Machine-learning estimates, not calculations

[ML-HSE06 hybrid DFT] monoclinic zirconia in P21/c, monoclinic, vanadium interstitial defect next to a vanadium interstitial defect: binding energy E_b (positive means attraction) for Fermi energy at mid-gap = -0.36 eV
[ML-r2SCAN meta-GGA] cadmium telluride, Ti_i diffusion, q=0: migration barrier = 0.9 eV
[ML-HSE06 hybrid DFT] magnesium oxide, beryllium–nitrogen complex (Be_i–N_O) (remark: shallow levels aren't counted): (-/+) CTL below the CBM = 0.26 eV
[ML-HSE06 hybrid DFT] alpha-quartz silica in P3221, trigonal, oxygen–potassium complex (O_i–K_Si): binding energy E_b (positive means attraction) for (K_Si–O_i)′ formed from K_Si′ + O_i× = 3.01 eV
[ML-estimated HSE06 hybrid DFT] silicon, lithium–copper complex (Li_i–Cu_i): binding energy E_b (positive means attraction) for (Cu_i–Li_i)× formed from Cu_i× + Li_i• + e⁻ = 0.41 eV
[estimated HSE06 hybrid DFT] rutile SnO2 in P42/mnm, Cu on Sn's site next to Mg on Sn's site (remark: shallow levels aren't counted): (4-/3-) CTL above the VBM = 2.57 eV
[estimated HSE06 hybrid DFT] gallium nitride, gallium–copper complex (Ga_i–Cu_i) (remark: shallow levels aren't counted): (0/2+) CTL above the VBM = 2.7 eV
[surrogate HSE06 hybrid DFT] zinc-blende GaAs in F-43m, In on Ga's site next to Ti on Ga's site: binding energy E_b (positive means attraction) for Fermi energy at the conduction band edge = 0.02 eV
[ML-predicted HSE06 hybrid DFT] β-silicon nitride, hydrogen–chromium complex (H_i–Cr_i) (remark: shallow levels aren't counted): (0/+) CTL above the VBM = 2.67 eV
[surrogate HSE06 hybrid DFT] ordered Hf0.5Zr0.5O2 in Pc, monoclinic, gallium–fluorine complex (GaO–FO), ordered mixed crystal (remark: shallow levels aren't counted): (4-/2-) CTL above the VBM = 5.36 eV
[ML-estimated r2SCAN meta-GGA] CaF2 in Fm-3m, Pt migration by the interstitial mechanism, fluorite-type, charge +2: migration barrier = 2.09 eV
[ML-estimated r2SCAN meta-GGA] gallium oxide in C2/m, monoclinic, vacancy-assisted diffusion of substitutional manganese on gallium sites, β-phase, q=-4: migration barrier = 2.02 eV
[ML-predicted HSE06 hybrid DFT] 4H-silicon carbide in P63mc, hexagonal, titanium–titanium complex (TiSi–TiSi) (remark: shallow levels aren't counted): (-/0) CTL below the CBM = 0.29 eV
[estimated r2SCAN meta-GGA] disilicon dinitride oxide in Cmc21, orthorhombic, interstitial vanadium diffusion, orthorhombic, q=+3: migration barrier = 0.87 eV
[ML-estimated HSE06 hybrid DFT] bixbyite In2O3 in Ia-3, Li on In's site next to interstitial F: binding energy E_b (positive means attraction) for neutral defects = 1.2 eV
[ML-estimated HSE06 hybrid DFT] carbon in Fd-3m, cubic, chlorine–chlorine complex (Cl_i–Cl_i): binding energy E_b (positive means attraction) for (Cl_i–Cl_i)× formed from Cl_i× + Cl_i× = 2.2 eV
[ML-HSE06 hybrid DFT] baddeleyite-type hafnium oxide, oxygen–magnesium complex (O_i–Mg_Hf) (remark: shallow levels aren't counted): (2-/0) CTL above the VBM = 1.73 eV
[estimated r2SCAN meta-GGA] yttrium oxyfluoride in R-3m, rhombohedral, Ti_i diffusion, rhombohedral, q=+2: migration barrier = 1.82 eV
[surrogate HSE06 hybrid DFT] sapphire (alumina), phosphorus–boron complex (PO–BAl): binding energy E_b (positive means attraction) for neutral defects = 1.48 eV
[ML-estimated HSE06 hybrid DFT] zirconium silicate in I41/amd, tetragonal, Ga_i diffusion, zircon-type, q=+3: migration barrier = 0.35 eV
[estimated r2SCAN meta-GGA] Cu in Fm-3m, F migration by the vacancy mechanism, fcc, on Cu's site, paired with a vacancy of Cu: migration barrier = 0.81 eV
[ML-HSE06 hybrid DFT] anatase TiO2 in I41/amd, Zr on Ti's site next to interstitial Co (remark: shallow levels aren't counted): (+/2+) CTL above the VBM = 2.76 eV
[surrogate HSE06 hybrid DFT] zinc-blende SiGe in F-43m, interstitial Mn next to interstitial O, an ordered alloy: binding energy E_b (positive means attraction) for neutral defects = 0.48 eV
[surrogate HSE06 hybrid DFT] hexagonal lanthanum oxide, sodium–barium complex (Na_i–Ba_La): binding energy E_b (positive means attraction) for neutral defects = 4.75 eV
[ML-predicted HSE06 hybrid DFT] ceria (CeO2) in Fm-3m, Be on Ce's site next to Ga on Ce's site: binding energy E_b (positive means attraction) for (Be_Ce–Ga_Ce)× formed from Be_Ce• + Ga_Ce′ = 0.95 eV
[surrogate HSE06 hybrid DFT] 2H-tungsten diselenide, silicon–sulfur complex (SiSe–SSe) (remark: shallow levels aren't counted): (-/0) CTL above the VBM = 0.58 eV
[surrogate r2SCAN meta-GGA] Y3Al5O12 in Ia-3d, C migration by the interstitial mechanism, garnet, charge +4: migration barrier = 1.4 eV
[estimated r2SCAN meta-GGA] GaP in F-43m, Ru migration by the interstitial mechanism, zinc-blende, charge +4: migration barrier = 1.82 eV
[ML-predicted HSE06 hybrid DFT] α-SnO in P4/nmm, interstitial Cl next to interstitial H: binding energy E_b (positive means attraction) for (Cl_i–H_i)× formed from Cl_i′ + H_i• = 0.79 eV
[ML-estimated HSE06 hybrid DFT] wurtzite beryllium oxide in P63mc, hexagonal, nickel–magnesium complex (Ni_i–Mg_Be): binding energy E_b (positive means attraction) for (Mg_Be–Ni_i)• formed from Mg_Be× + Ni_i• = 0.22 eV
[ML-HSE06 hybrid DFT] zinc blende ZnS, oxygen–hydrogen complex (O_i–H_i): binding energy E_b (positive means attraction) for (H_i–O_i)′ formed from H_i• + O_i′′ = 1.77 eV
[estimated HSE06 hybrid DFT] molybdenite (molybdenum disulfide) in P63/mmc, hexagonal, vacancy–magnesium complex (VS–MgMo): binding energy E_b (positive means attraction) for (Mg_Mo–V_S)′ formed from Mg_Mo′ + V_S× = 1.24 eV